Machine-learning estimates, not calculations

{"formula": "Zr₃Te (110) [I4̄]/RuB₂ (110) [Pmmn]", "xc": "ML-r²SCAN+rVV10", "W_sep [J m-2]": 4.81}
{"formula": "Co (0001) [P6₃/mmc]/B₂O₃ (011̄1) [P3₁21]", "xc": "ML-r²SCAN+rVV10", "remark": "this method failed a lab check: work of separation", "W_sep [J m-2]": 0.44}
{"formula": "GeO₂ (100) [P4₂/mnm]/Ba₃TiS₅ (001) [I4/mcm]", "xc": "ML-r²SCAN+rVV10", "W_sep [J m-2]": 0.91}
{"formula": "P4/mmm MnAl(001) on P-4m2 Ga2AsP(100) [zincblende (110)]", "xc": "ML-r²SCAN+rVV10", "remark": "this method failed a lab check: work of separation", "W_sep [J m-2]": 2.36}